Please note that all values here are machine-learned estimates of the indicated method's results, not actual calculations or measurements. Some random noise has been added.

The predicted segregation energy (best interface site versus semiconductor bulk, negative values favour pile-up) for interstitial Fe sitting between the Mo3Ga (relaxed from COD 4003990) film and the Si(001) surface (remark: an idealized interface), using ML-predicted r2SCAN, is -2.9 eV.
When the Zr interstitial at an interface site in the Pb (fcc)/SiGe(001) stack (remark: an idealized interface) is treated with ML-predicted r2SCAN, the segregation energy is -1.7 eV.
In ML-predicted HSE06, the association energy (energy released on pairing, with all species neutral) associated with Nb substituting for Si and the Sb_Si substitutional defect side by side in Si is 1.21 eV.
[ML-predicted HSE06] The neutral-pair binding energy (positive when the pair is more stable than its separate neutral parts) for P on the O sublattice and the As_O substitutional defect in adjacent positions in the bixbyite In2O3 lattice is about 0.54 eV.
For the relaxed separation work for the NiAl(110)/fluorite-type CoSi2(110) stack with an amount of C equivalent to 1/3 ML between the layers (remark: not checked against measurements), the ML-predicted r2SCAN value is 2.2 J/m2.
The ML-predicted r2SCAN functional places the interface segregation energy for B on a host lattice site in the interfacial region of amorphous Hf0.6Mg0.4O1.6/Si(001) (remark: an idealized interface; a learned potential made the glass) at about -0.17 eV.
The ML-predicted HSE06 number for the binding energy (energy released when two neutral defects form a neutral pair) of the W adatom as a nearest neighbour of one Bi atom in place of a host Se atom in monolayer WSe2 is about 0.8 eV.
What does ML-predicted r2SCAN give for the segregation energy per atom (most stable interface position minus a position inside the semiconductor) of WSi2 (MoSi2 type) on Si(001) with the Fe_i defect at the interface (remark: an idealized interface)? about -2.4 eV.
When B occupying one W site as a nearest neighbour of Cd occupying one W site in monolayer WSe2 is treated with ML-predicted HSE06, the pair stabilization energy (energy saved by combining two neutral defects into a neutral complex) is about 1.77 eV.
Using ML-predicted HSE06, we find that the neutral complex binding energy for an extra Ni atom between lattice sites adjacent to substitutional Mg on the Si site in SiGe is 1.8 eV.
Based on ML-predicted HSE06, the pair dissociation energy (energy needed to split the neutral pair into isolated neutral defects) for a complex of the Cd_Ge substitutional defect and Pt at an interstitial site at nearest-neighbour separation in SiGe, ordered as zinc blende (the real alloy is random) is estimated at 2.0 eV.
ML-predicted HSE06 | substitutional Ba on the Si site and the Ag_Ge substitutional defect in adjacent positions in the SiGe lattice | defect-pair binding energy (all species neutral, positive for attraction) | 2.0 eV
Based on ML-predicted HSE06, the complex binding energy (sum of the two neutral formation energies minus that of the neutral pair) for a vacancy on the Zn sublattice with an interstitial Li atom as its nearest neighbour in zinc-blende ZnSe is estimated at 3.8 eV.
In the ML-predicted r2SCAN description of Hf(0001) on FeSi-type CoSi(001) with 5.2e14 atoms/cm² of B where the two meet (remark: not checked against measurements), the work of adhesion (energy per area to part the interface into relaxed surfaces, leaving the impurity where the energy is lower) is 3.7 J/m².
Using ML-predicted HSE06, we find that the neutral-pair binding energy (positive when the pair is more stable than its separate neutral parts) for substitutional Sb on the C site immediately neighbouring As on the Si sublattice in 3C-SiC is 1.0 eV.
If you need the pair binding energy (energy of the isolated neutral defects minus that of the neutral pair) for a complex of interstitial Ag and an extra H atom between lattice sites at nearest-neighbour separation in quartz-type GeO2, ML-predicted HSE06 gives 0.9 eV.
